{"formula": "Sc2TlCuF11", "sg": "R3m", "xc": "ML-DFT (r2SCAN)", "remark": "without LO-TO splitting", "highest zone-center phonon [cm⁻¹]": 609}